Estimates for ideal, clean interfaces

Within estimated r2SCAN+rVV10, Pm-3m CsPbBr3(100) on P4/nmm NdOBr(001) is found to have an ideal work of separation of 0.3 J/m².

P63/mmc Pt2Si3(0001) on R-3m Ba2NF(0001) was studied in estimated r2SCAN+rVV10 (remark: this method failed a lab check: work of separation), where its ideal work of separation equals 1.1 J/m².

Within estimated r2SCAN+rVV10, the Ga2O3(0001) (corundum structure)/TiAl(101) interface (remark: this method failed a lab check: a work of adhesion's change between two substrates) is found to have an ideal work of separation of 2 J/m².

Within estimated r2SCAN+rVV10, P4/mmm MnPd(110) on Pm-3m FeCo(110) is found to have an ideal work of separation of 3.8 J/m².